Surrogate-model predictions

{"compound": "diamond cubic Si", "space_group": "Fd-3m", "system": "interstitial Cl next to interstitial Mn", "method": "ML-HSE06", "complex binding energy, Cl_i(+1) + Mn_i(+1) → Cl_i–Mn_i(+2) [eV]": 0.53}
{"compound": "h-BN", "space_group": "P63/mmc", "system": "Ga-on-B substitution adjacent to Ta on the B sublattice", "method": "ML-predicted HSE06", "binding energy (positive if they attract) (Ga_B(0) + Ta_B(0) → Ga_B–Ta_B(0)) [eV]": 0.66}
{"compound": "hexagonal GaN", "system": "niobium in place of one gallium atom paired with substitutional yttrium on the gallium sublattice", "method": "estimated HSE06", "remark": "shallow levels aren't counted", "E(+2/+1) − E_VBM [eV]": 2.1}
{"compound": "polar orthorhombic HfO2", "system": "N in interstitial configuration carrying total charge -1", "method": "ML-predicted r2SCAN", "long-range migration barrier [eV]": 0.91}
{"compound": "SiC", "space_group": "F-43m", "system": "As on C moving with a neighbouring V_C in the +2 charge state, 3C", "method": "ML-r2SCAN", "migration barrier [eV]": 6.22}
{"compound": "wurtzite ZnO", "system": "complex of substitutional Mo on the Zn sublattice and Si at an O site", "method": "estimated HSE06", "binding energy (Fermi level at the conduction band's bottom) [eV]": 0.86}
{"compound": "α-quartz SiO2", "space_group": "P3221", "system": "nearest-neighbour pair of substitutional Te on the O site and substitutional Be on the Si site", "method": "surrogate HSE06", "energy gain upon Be_Si(0) + Te_O(0) → Be_Si–Te_O(0) [eV]": 5.09}
{"compound": "monoclinic ZrO2", "system": "gallium in place of one zirconium atom next to a carbon atom at an interstitial site", "method": "surrogate HSE06", "fixed-charge binding energy (q = -3) [eV]": 0.3}
{"compound": "Au", "system": "F atom at an interstitial site, fcc", "method": "ML-estimated r2SCAN", "kinetic barrier to long-range diffusion [eV]": 0.35}
{"compound": "α-Al2O3", "system": "Cl_O substitution paired with a F_i interstitial", "method": "estimated HSE06", "remark": "shallow levels aren't counted", "transition level above valence band (+1/0) [eV]": 1.4}
{"compound": "In2O3", "system": "Cu_In bound to a nearest-neighbour In vacancy [-5], bixbyite", "method": "estimated HSE06", "migration barrier [eV]": 1.84}
{"compound": "wurtzite AlN", "system": "Mn_Al-S_N pair", "method": "ML-HSE06", "reaction energy gain for Mn_Al(-1) + S_N(+1) → Mn_Al–S_N(0) [eV]": 1.03}
{"compound": "HfZrO4", "space_group": "Pc", "system": "nearest-neighbour pair of the Fe interstitial and the Ti-on-Zr substitution, an ordered alloy", "method": "ML-HSE06", "remark": "shallow levels aren't counted", "+1/0 thermodynamic level (from VBM) [eV]": 3.43}
{"compound": "InGaZnO4", "space_group": "P2/m", "system": "first-neighbour pair formed by Ga at a site normally held by Zn and the P-on-In substitution, an ordered alloy", "method": "ML-HSE06", "remark": "shallow levels aren't counted", "transition level above valence band (+3/+1) [eV]": 2.48}
{"compound": "bixbyite Sc2O3", "system": "Al_Sc substitution paired with a Ga_O substitution", "method": "surrogate HSE06", "fixed-charge binding energy (q = +5) [eV]": 1.43}
{"compound": "zinc-blende GaP", "system": "1NN complex of one Zr atom in place of a host Ga atom with the H interstitial", "method": "ML-HSE06", "binding energy (attraction positive) for Zr_Ga(+1) + H_i(-1) → Zr_Ga–H_i(0) [eV]": 1.17}